Properties predicted by machine learning (not simulated directly)

With ML-r2SCAN meta-GGA, we obtain for Ca3Mn on amorphous SiO2 (remark: a learned potential made the glass; this method failed a lab check) a gate electrode EWF of 3.01 eV. Calculations on the Ta3Ru/amorphous SiO2 interface with ML-r2SCAN meta-GGA (remark: a learned potential made the glass; this method failed a lab check) yield a gate electrode EWF of 4.05 eV. Calculations on the Hf3Ti/amorphous Al2O3 interface with ML-r2SCAN meta-GGA (remark: a learned potential made the glass; this method failed a lab check) yield a gate electrode EWF of 3.67 eV. With ML-r2SCAN meta-GGA, we obtain for the V3La/amorphous ZrO2 interface (remark: a learned potential made the glass; this method failed a lab check) a gate electrode EWF of 3.59 eV. With ML-r2SCAN meta-GGA, we obtain for Au3Ru on amorphous Al2O3 (remark: a learned potential made the glass; this method failed a lab check) a gate electrode EWF of 4.97 eV. Calculations on the NbSr/amorphous HfO2 interface with ML-r2SCAN meta-GGA (remark: a learned potential made the glass; this method failed a lab check) yield a gate electrode EWF of 3.23 eV. With ML-r2SCAN meta-GGA, we obtain for the Ru3Pt/amorphous HfO2 interface, with 2 O/nm² at the interface (remark: a learned potential made the glass; this method failed a lab check) a gate electrode EWF of 4.86 eV. Calculations on the crystalline Ga/amorphous Al2O3 interface with ML-r2SCAN meta-GGA (remark: a learned potential made the glass; this method failed a lab check) yield a gate electrode EWF of 4.01 eV. Calculations on the largely disordered BeSr/amorphous Al2O3 interface with ML-r2SCAN meta-GGA (remark: a learned potential made the glass; this method failed a lab check) yield a gate electrode EWF of 3.16 eV. Calculations on the Bi3Ba/amorphous Al2O3 interface, with 7 O/nm² at the interface with ML-r2SCAN meta-GGA (remark: a learned potential made the glass; this method failed a lab check) yield a gate electrode EWF of 4.53 eV. Calculations on the HfSr/amorphous HfSiO4 interface with ML-r2SCAN meta-GGA (remark: a learned potential made the glass; this method failed a lab check) yield a gate electrode EWF of 3.65 eV. Calculations on the crystalline Lu3ScN4/amorphous Al2O3 interface with ML-r2SCAN meta-GGA (remark: a learned potential made the glass; this method failed a lab check) yield a gate electrode EWF of 3.96 eV. With ML-r2SCAN meta-GGA, we obtain for the Ru3La/amorphous Al2O3 interface (remark: a learned potential made the glass; this method failed a lab check) a gate electrode EWF of 3.49 eV. Calculations on Pt3Ag on amorphous HfO2 with 2 O/nm² between them with ML-r2SCAN meta-GGA (remark: a learned potential made the glass; this method failed a lab check) yield a gate electrode EWF of 5.42 eV. Calculations on the Pt3Mn/amorphous Al2O3 interface with ML-r2SCAN meta-GGA (remark: a learned potential made the glass; this method failed a lab check) yield a gate electrode EWF of 5.15 eV. Calculations on largely disordered Be3W on amorphous HfO2 with ML-r2SCAN meta-GGA (remark: a learned potential made the glass; this method failed a lab check) yield a gate electrode EWF of 3.81 eV. With ML-r2SCAN meta-GGA, we obtain for the TiFe/amorphous Al2O3 interface (remark: a learned potential made the glass; this method failed a lab check) a gate electrode EWF of 3.73 eV. Calculations on the Pd3Sn/amorphous SiO2 interface with ML-r2SCAN meta-GGA (remark: a learned potential made the glass; this method failed a lab check) yield a gate electrode EWF of 4.48 eV. With ML-r2SCAN meta-GGA, we obtain for the PtSi/amorphous HfSiO4 interface, with 4.5 O/nm² at the interface (remark: a learned potential made the glass; this method failed a lab check) a gate electrode EWF of 4.91 eV. Calculations on the crystalline Pd3Hf/amorphous HfO2 interface with ML-r2SCAN meta-GGA (remark: a learned potential made the glass; this method failed a lab check) yield a gate electrode EWF of 4.15 eV. With ML-r2SCAN meta-GGA, we obtain for the crystalline Sr/amorphous SiO2 interface (remark: a learned potential made the glass; this method failed a lab check) a gate electrode EWF of 2.84 eV. With ML-r2SCAN meta-GGA, we obtain for the crystalline NiW/amorphous Al2O3 interface, with 2 O/nm² at the interface (remark: a learned potential made the glass; this method failed a lab check) a gate electrode EWF of 4.48 eV. With ML-r2SCAN meta-GGA, we obtain for ZrSi on amorphous SiO2 (remark: a learned potential made the glass; this method failed a lab check) a gate electrode EWF of 3.78 eV. Calculations on the crystalline SnHf/amorphous ZrO2 interface with ML-r2SCAN meta-GGA (remark: a learned potential made the glass; this method failed a lab check) yield a gate electrode EWF of 3.66 eV.